Surrogate-model predictions

With ML-predicted r2SCAN, we obtain for diffusing I interstitials with charge +1 in CdTe (zinc-blende) an activation energy for migration of 0.87 eV.
Calculations on Sb migration by the interstitial mechanism in GeO2 (space group P42/mnm) (rutile, charge -1) with ML-predicted r2SCAN yield a long-range migration barrier of 0.91 eV.
Calculations on the As interstitial with charge -1 in TiO2 (anatase) with surrogate r2SCAN yield a migration barrier of 1.13 eV.
Calculations on O-site As with an adjacent O vacancy, q = +1 in monoclinic HfO2 with ML-predicted HSE06 yield a rate-limiting migration barrier of 2.96 eV.